## Ta2NbB6 (P6/mmm)
ML-r2SCAN meta-GGA results
plasma frequency: 8.14 eV

## Cu2MgGe (I4/mmm)
ML-r2SCAN meta-GGA results
plasma frequency: 6.81 eV

## Rh3Ru9NpMg3 (Cm)
ML-r2SCAN meta-GGA results
plasma frequency: 3.05 eV

## W2CrAlNb2Ta (P21/m)
ML-r2SCAN meta-GGA results
plasma frequency: 3.15 eV

## CuMg14Ba14Ge10 (R-3m)
ML-r2SCAN meta-GGA results
plasma frequency: 1.39 eV

## Au6Pd12Zr (R-3)
ML-r2SCAN meta-GGA results
plasma frequency: 3.52 eV

## Cu2V4U3S14 (Imm2)
ML-r2SCAN+rVV10, from the Fermi surface results
mean plasma frequency: 0.43 eV

## Sc8CuGe3 (P-31m)
ML-r2SCAN meta-GGA results
plasma energy in r2SCAN: 1.79 eV

## Pr2Cu2Pd2Mg (R-3m)
ML-r2SCAN meta-GGA results
plasma frequency: 4.25 eV

## Bi5Tl2Ca4 (P2/m)
ML-r2SCAN+rVV10 results
plasma frequency: 4.53 eV

## YLaAsTe (Pmm2)
ML-r2SCAN+rVV10 results
plasma frequency: 3.78 eV

## AlIn4Mg3 (I4/mmm)
ML-r2SCAN meta-GGA results
plasma frequency: 8.23 eV